Estimates, from a fitted model

# ML-estimated highest optical mode frequency [cm^-1]; ML-estimated Debye temperature [kelvin]; ML-estimated thermal conductivity [W/(m K)]; ML-estimated volume per atom [Å³]
P3 Zn1: 466 384 5.0 18.43
Br1 Ge1 O1: 770 185 2.6 23.0
cubic Bi1 Fe1 Se1 (P213): 241 245 2.0 20.7
Al1 Nd3 S6: 419 298 1.3 22.8
Cd1 F6 Rb1: 577 192 1.0 16.89
LiBr0.9Cl0.1: 202 267 1.3 20.7
Gd3 O4: 551 356 3.3 15.37
Cr3 La4 Nd1 O12: 722 480 2.9 12.75